Estimates from a network trained on simulations for known or invented materials (not simulated directly).

With ML-DFT-r2SCAN, we obtain for Ni2As3 (space group P-43m) a wavelength of the dip in reflectivity of 501 nm.